ML estimates for known or invented materials (not first-principles results)

Formula, Symmetry, Case, Method, Remark, Result
NdYSc2O6, R3, (02-21) surface, ML-DFT-r2SCAN, 4f levels left out, ionisation energy 5.3 eV
La2Mg2NbAsN5, P1, -, ML-DFT-r2SCAN, without LO-TO splitting, maximum zone-center phonon frequency (no LO-TO splitting) 799 cm⁻¹